Machine-learning estimates, not calculations

## c-Si, P_Si-Mn_i pair
ML-estimated HSE06 results
binding energy (positive if they attract) (P_Si(+1) + Mn_i(+1) → P_Si–Mn_i(+2)): -0.32 eV

## HfZrO4 (space group Pc), Ag on Hf's site next to Na on Zr's site, an ordered alloy
ML-HSE06 results
remark: shallow levels aren't counted
ε(-4/-5) − E_V: 2.25 eV

## h-BN (space group P63/mmc), complex of substitutional B on the N sublattice and a F_i interstitial
estimated HSE06 results
binding energy of the complex formed via B_N(0) + F_i(-1) → B_N–F_i(-1): 1.34 eV

## monoclinic ZrO2 (space group P21/c), As on the O sublattice immediately neighbouring the Li-on-Zr substitution
estimated HSE06 results
remark: shallow levels aren't counted
thermodynamic -2/-3 level above the valence band: 3.48 eV

## α-quartz SiO2, S substituting for O immediately neighbouring substitutional Zn on the Si site
ML-HSE06 results
association energy for S_O(+1) + Zn_Si(0) → S_O–Zn_Si(+1): 4.78 eV

## rutile SnO2 (space group P42/mnm), Si on Sn's site next to Ta on Sn's site
ML-HSE06 results
defect-pair binding energy for Si_Sn(+1) + Ta_Sn(+1) → Si_Sn–Ta_Sn(+2): -0.07 eV

## Al2O3 (space group R-3c), interstitial Co diffusion, corundum, charge 0
estimated r2SCAN results
kinetic barrier to long-range diffusion: 1.77 eV

## 4H-SiC, Pt_Si-V_Si complex
ML-estimated HSE06 results
fixed-charge binding energy for Pt_Si(-1) + v_Si(-1) → Pt_Si–v_Si(-2): 0.58 eV

## α-GaN, Cd_Ga-Na_Ga pair
estimated HSE06 results
remark: shallow levels aren't counted
E(+1/0) − E_VBM: 0.1 eV

## wurtzite AlN (space group P63mc), complex of Ge replacing an Al atom and P substituting for Al
ML-predicted HSE06 results
binding energy (positive if they attract) (Ge_Al(+1) + P_Al(0) → Ge_Al–P_Al(+1)): 0.38 eV

## 2H-MoS2 (space group P63/mmc), interstitial Cl next to interstitial vanadium (V, which isn't a vacancy)
surrogate DFT-HSE06 results
association energy (energy cost of separating the pair) for (Clᵢ-vanadiumᵢ) (q = +2) from Clᵢ (q = 0) + vanadiumᵢ (q = +2): 0.59 eV

## m-HfO2, nearest-neighbor pair of a Li atom at an interstitial site and Ta substituting for Hf
ML-predicted HSE06 results
remark: shallow levels aren't counted
transition level for +2/+1 relative to the VBM: 4.24 eV